Estimates for ideal, clean interfaces

ML-predicted r2SCAN+rVV10 gives the L21 Co₂MnSn (110)/fcc Cu (111) interface a work of separation of 3.22 J/m².
ML-predicted r2SCAN+rVV10 gives Fm-3m ZrN(100) on Cmcm Pd3Te2(110) a work of separation of 1.88 J/m².
ML-predicted r2SCAN+rVV10 predicts that the orthorhombic Pt₂Ge₃ (001)/tetragonal Bi₂O₂Se (112) interface (remark: this method failed a lab check: work of separation) has a work of separation of 1.18 J/m².
ML-predicted r2SCAN+rVV10 predicts that F-43m InP(111)A on R-3m Sr2NI(0001) has a work of separation of 0.56 J/m².
ML-predicted r2SCAN+rVV10 gives P6/mmm YSi2(11-20) on R-3m NaYS2(0001) (remark: this method failed a lab check: work of separation) a work of separation of 0.73 J/m².
ML-predicted r2SCAN+rVV10 gives Fm-3m GeTe(100) on Fm-3m Ba2MgWO6(100) a work of separation of 0.95 J/m².
ML-predicted r2SCAN+rVV10 predicts that the cubic Laves phase ScNi₂ (110)/cubic Mo₃Ge (100) interface has a work of separation of 4.38 J/m².
ML-predicted r2SCAN+rVV10 gives the B2 PrMg (110)/orthorhombic LaFeO₃ (100) interface (remark: this method failed a lab check: work of separation) a work of separation of 2.47 J/m².
ML-predicted r2SCAN+rVV10 gives the cubic ZrRh₃ (110)/B2 TiRe (100) interface a work of separation of 5.42 J/m².
ML-predicted r2SCAN+rVV10 gives P63mc GaN(11-20) on F-43m GaAs(110) a work of separation of 1.25 J/m².
ML-predicted r2SCAN+rVV10 predicts that Pt (111) in contact with LaGaO₃ (010) (remark: this method failed a lab check: a work of adhesion's change between two substrates) has a work of separation of 2.03 J/m².
ML-predicted r2SCAN+rVV10 predicts that Mg (0001) in contact with Ca-terminated CaSnO₃ (010) (remark: this method failed a lab check: a work of adhesion's change between two substrates) has a work of separation of 1.05 J/m².
ML-predicted r2SCAN+rVV10 predicts that I4/mcm CoSn2(100) on P21212 Pd7Se4(110) has a work of separation of 2.39 J/m².
ML-predicted r2SCAN+rVV10 predicts that the orthorhombic Ba₃P₄ (110)/orthorhombic PtGeSe (100) interface has a work of separation of 1.11 J/m².
ML-predicted r2SCAN+rVV10 gives the monoclinic HfTe₃ (001)/cubic NaCl (100) interface (remark: this method failed a lab check: work of separation) a work of separation of 0.25 J/m².
ML-predicted r2SCAN+rVV10 predicts that the tetragonal TiH₂ (101)/rhombohedral MgCN₂ (011̄2) interface (remark: this method failed a lab check: work of separation) has a work of separation of 0.92 J/m².